Machine-learning estimates, not calculations

[surrogate r²SCAN+rVV10] niobium-germanium(110) on zinc telluride (110) (remark: this method failed a lab check: work of separation): ideal work of separation (W_sep) = 2.23 J m⁻²
[surrogate r²SCAN+rVV10] thorium oxyselenide (001) on molybdenum diselenide (0001): ideal work of separation (W_sep) = 0.28 J m⁻²
[surrogate r²SCAN+rVV10] body-centered cubic tungsten(111) on rhodium(111): ideal work of separation (W_sep) = 5.29 J m⁻²
[surrogate r²SCAN+rVV10] erbium(10-11) on magnesium chloride (0001) (remark: this method failed a lab check: work of separation): ideal work of separation (W_sep) = 0.39 J m⁻²
[surrogate r²SCAN+rVV10] palladium monogermanide (011) on niobium monoboride (111): ideal work of separation (W_sep) = 2.99 J m⁻²
[surrogate r²SCAN+rVV10] ZnPtF6(01-12) on TcP3(100): ideal work of separation (W_sep) = 0.87 J m⁻²
[surrogate r²SCAN+rVV10] HoRh(111) on Ir3Si(110): ideal work of separation (W_sep) = 4.43 J m⁻²
[surrogate r²SCAN+rVV10] hexagonal niobium nitride (10-10) on strontium(0001): ideal work of separation (W_sep) = 2.16 J m⁻²
[surrogate r²SCAN+rVV10] film of tungsten(110) on MnP-structured nickel germanide (111) (remark: this method has passed no lab check, and failed one on pairs that react): separation work = 4.18 J m⁻²
[surrogate r²SCAN+rVV10] cobalt monogermanide (100) on strontium orthotitanate (001) (remark: this method failed a lab check: work of separation): ideal work of separation (W_sep) = 1.24 J m⁻²
[surrogate r²SCAN+rVV10] Nb3Pt(110) on rhombohedral alumina(01-12) (remark: this method failed a lab check: work of separation): ideal work of separation (W_sep) = 2.05 J m⁻²
[surrogate r²SCAN+rVV10] Ir3Si(001) on iron platinum (001): ideal work of separation (W_sep) = 6.4 J m⁻²
[surrogate r²SCAN+rVV10] MgSe2(110) on aluminum antimonide (110): ideal work of separation (W_sep) = 1.01 J m⁻²
[surrogate r²SCAN+rVV10] palladium(111) on palladium monogermanide (011): ideal work of separation (W_sep) = 3.23 J m⁻²
[surrogate r²SCAN+rVV10] zirconium disilicide (010) on lead(110): ideal work of separation (W_sep) = 1.84 J m⁻²
[surrogate r²SCAN+rVV10] scandium monoselenide (100) on diplatinum silicide (100): ideal work of separation (W_sep) = 2.26 J m⁻²
[surrogate r²SCAN+rVV10] scandium arsenide (100) on barium tungstate (112) (remark: this method failed a lab check: work of separation): ideal work of separation (W_sep) = 0.82 J m⁻²
[surrogate r²SCAN+rVV10] cesium chloride (100) on BiGaO3(001): ideal work of separation (W_sep) = 0.52 J m⁻²
[surrogate r²SCAN+rVV10] potassium tetrachloroplatinate (001) on beryllium sulfide (110): ideal work of separation (W_sep) = 0.16 J m⁻²
[surrogate r²SCAN+rVV10] Fm-3m Ac(100) on I41/amd Mo2N(001): ideal work of separation (W_sep) = 2.2 J m⁻²
[surrogate r²SCAN+rVV10] film of antimony(0001) on Al-terminated 211 MAX-structured Ta2AlC(0001) (remark: this method has passed no lab check, and failed one on pairs that react): separation work = 1.09 J m⁻²
[surrogate r²SCAN+rVV10] YbPd(110) on MgSe2(110) (remark: this method failed a lab check: work of separation): ideal work of separation (W_sep) = 2.72 J m⁻²
[surrogate r²SCAN+rVV10] Im-3m V(110) on Fd-3m ZnGa2O4(110) (remark: this method failed a lab check: work of separation): ideal work of separation (W_sep) = 3.51 J m⁻²
[surrogate r²SCAN+rVV10] Ru2Si(001) on tungsten carbide (11-20): ideal work of separation (W_sep) = 4.72 J m⁻²
[surrogate r²SCAN+rVV10] HoHg(110) on silver subfluoride (10-10): ideal work of separation (W_sep) = 3.14 J m⁻²
[surrogate r²SCAN+rVV10] scandium monoselenide (100) on molybdenum monocarbide (11-20): ideal work of separation (W_sep) = 2.24 J m⁻²
[surrogate r²SCAN+rVV10] dicobalt boride (110) on Cu3Sn(001): ideal work of separation (W_sep) = 3.4 J m⁻²
[surrogate r²SCAN+rVV10] Fm-3m YB12(110) on P-62m NaO(10-10) (remark: this method failed a lab check: work of separation): ideal work of separation (W_sep) = 3.27 J m⁻²
[surrogate r²SCAN+rVV10] Cu2SnTe3(010) on copper aluminum disulfide (110) (remark: this method failed a lab check: work of separation): ideal work of separation (W_sep) = 0.42 J m⁻²
[surrogate r²SCAN+rVV10] PtSn2(110) on tungsten ditelluride (001): ideal work of separation (W_sep) = 0.38 J m⁻²
[surrogate r²SCAN+rVV10] C2/m BiSe2(100) on I4/mmm K2MgH4(001): ideal work of separation (W_sep) = 0.35 J m⁻²
[surrogate r²SCAN+rVV10] film of Pt3Sn(111) on orthorhombic perovskite-structured lanthanum indate (010) (remark: this method failed a lab check: a work of adhesion's change between two substrates): separation work = 1.95 J m⁻²